Ca3MgGe2O8 (C2/c) was studied in ML-r²SCAN shifted to the HSE06 gap, where its energy at which direct absorption first reaches 10 per micrometre equals 6.44 eV.
orthorhombic InPt3Zr2 (Cmcm) was studied in ML-r²SCAN, where its density of states at the Fermi level equals 0.422 per eV per atom.